To the reader: each result here is what a machine-learned model estimates the named functional would give, not a calculation or measurement. Some random noise has been added.

The surrogate r2SCAN data give the interfacial dopant segregation energy for an interstitial vanadium atom at the junction of ZrGe (FeB type) and Si(001) (remark: an idealized interface) as -2.4 eV.
If you need the binding energy (energy released when two neutral defects form a neutral pair) for a single S vacancy immediately neighbouring one Co atom in place of a host W atom in monolayer WS2, surrogate HSE06 gives 2.2 eV.
Evaluating the work of separation for WSi2(101) (molybdenum disilicide structure) covered first with F at a coverage of 0.68 ML and then with W(110) (remark: this method has passed no lab check, and failed one on pairs that react) with surrogate r2SCAN+rVV10 gives about 0.8 J/m².
Applied to a substitutional P atom located at the Si(110)/SrSi boundary (remark: an idealized interface), surrogate r2SCAN gives the segregation energy (negative when the best interface site is more stable than a site inside the semiconductor) as about -1.4 eV.
The value we adopt for the surrogate r2SCAN work of adhesion (energy per area to part the interface into relaxed surfaces, leaving the impurity where the energy is lower) of the Ag(001)/HfC(001) (rock salt structure) boundary decorated with an amount of N equivalent to 2/3 ML (remark: not checked against measurements) is 1.03 J/m2.
For the relaxed work of separation of Pd(111) on ZrO2(110) (polar orthorhombic hafnia structure) with a sheet density of 6.7e14 Mn atoms per cm² where the two meet (remark: not checked against measurements), surrogate r2SCAN yields 2.4 J/m².
Density functional theory with surrogate r2SCAN puts the interfacial dopant segregation energy for a single vanadium interstitial at the SiGe(110) face beneath a layer of ScGe (remark: an idealized interface) at -1.1 eV.
In surrogate HSE06, the pair binding energy (energy of the isolated neutral defects minus that of the neutral pair) associated with the 1NN complex of one Cl atom in an interstitial position with Au occupying one Ga site in GaP is 0.79 eV.
The surrogate HSE06 functional places the neutral binding energy (referenced to the two isolated neutral defects, positive if pairing is favoured) for the Si_Sb substitutional defect directly beside one H atom in an interstitial position in zinc-blende GaSb at 1.0 eV.
According to surrogate HSE06, the interstitial-to-cluster binding energy for Ta at an interstitial site added to the vacancy-dopant cluster Mg2V in Ge (remark: all defects neutral) equals 1.7 eV.
[surrogate HSE06] The binding energy (neutral pair relative to its separate neutral parts, positive if bound) for the 1NN complex of an interstitial B atom with an extra Pt atom between lattice sites in β-Ga2O3 is 0.9 eV.
The segregation energy (final minus initial energy as the dopant leaves the semiconductor interior for the best interface site) for P at a site normally held by Si in the interfacial region of PdGa/Si(111) (remark: an idealized interface), according to surrogate r2SCAN, is about -0.9 eV.
Property: segregation energy (energy change on moving the dopant from inside the semiconductor to its most stable interface site); system: Ge on a host lattice site at the boundary between Si(111) and a film of WC (remark: an idealized interface); surrogate r2SCAN value: about 0.1 eV.
The surrogate r2SCAN value of the segregation energy (final minus initial energy as the dopant leaves the semiconductor interior for the best interface site) for one Ti atom in an interstitial position located at the Ge(001)/amorphous TiZrO4 boundary (remark: an idealized interface; a learned potential made the glass) is -5.25 eV.
The surrogate HSE06 number for the complex binding energy (sum of the two neutral formation energies minus that of the neutral pair) of substitutional Li on the Si site next to one O atom in an interstitial position in orthorhombic Si2N2O is 2.7 eV.
